Approximate values from a learned model for real and hypothetical materials:

Q: What does ML-DFT-r2SCAN give for the IrSi₃–amorphous HfO₂ interface (remark: a learned potential made the glass; this method failed a lab check)?
A: The Φm,eff is 3.78 eV.

Task: estimate the ML-DFT-r2SCAN result for the crystalline Y₃Zr–amorphous HfO₂ interface (remark: a learned potential made the glass; this method failed a lab check).
Answer: Φm,eff 3.36 eV

Q: What does ML-DFT-r2SCAN give for the crystalline W₃TaN₄–amorphous HfO₂ interface (remark: a learned potential made the glass; this method failed a lab check)?
A: The Φm,eff is 4.75 eV.

Q: What does ML-DFT-r2SCAN give for the crystalline TaYN₂–amorphous HfSiO₄ interface, with 4.5 interfacial O atoms per nm² (remark: a learned potential made the glass; this method failed a lab check)?
A: The Φm,eff is 4.10 eV.

Task: estimate the ML-DFT-r2SCAN result for the MoZr–amorphous HfO₂ interface (remark: a learned potential made the glass; this method failed a lab check).
Answer: Φm,eff 3.56 eV

Q: What does ML-DFT-r2SCAN give for Mo3Zn on amorphous HfO2 (remark: a learned potential made the glass; this method failed a lab check)?
A: The Φm,eff is 3.88 eV.

Task: estimate the ML-DFT-r2SCAN result for the crystalline Nb₃VN₄–amorphous ZrO₂ interface, with 7 interfacial O atoms per nm² (remark: a learned potential made the glass; this method failed a lab check).
Answer: Φm,eff 4.99 eV

Task: estimate the ML-DFT-r2SCAN result for the largely disordered ZrPd–amorphous SiO₂ interface (remark: a learned potential made the glass; this method failed a lab check).
Answer: Φm,eff 3.70 eV